K₂PdPtO₄ (space group Amm2, no. 38), palladium monovacancy, at the allowed chemical potentials that minimize its formation energy by ML-r2SCAN with HSE06 band edges (remark: further charges may be stable) → defect formation energy E^f for a mid-gap Fermi level 1.64 eV
amorphous Tm52Si38Al10 oxide by ML-HSE (remark: a learned potential made the glass) → predicted energy gap including band tails 5.50 eV
Ca₂InGe₃ (space group P6̄m2, no. 187) by ML-r²SCAN → shear modulus 22.2 GPa
Sr₂AlGeP (space group P2₁/m, no. 11), substitutional nitrogen on the germanium site by ML-DD-RSH-CAM (remark: further charges may be stable) → (0/-1) thermodynamic transition level above the valence band edge 0.62 eV